Q: What does ML-DFT (r2SCAN) give for Li3TiW10 (C2/m, no. 12)?
A: The longitudinal sound speed is 4.35 km/s.

Task: estimate the ML-DFT (r2SCAN) result for Fe2GaGe (Fm-3m, no. 225).
Answer: largest atomic moment 2.01 μB